crystal & symmetry & method & tensile surface stress averaged over directions [N/m] \\
\hline
cubic yttrium nickel germanide Y12Ni6Ge(100) & Im-3, cubic & ML-r2SCAN & 0.59 \\
tetragonal Y5Ge2Sb(411) & I4/mcm, tetragonal & ML-r2SCAN+rVV10 & 0.81 \\
monoclinic Y(TeO3)F(100) & P2_1/m, monoclinic & ML-r2SCAN & 0.61 \\
trigonal intermetallic Mg2ZrPt3(01-12) & P-3m1, trigonal & ML-r2SCAN & 2.05 \\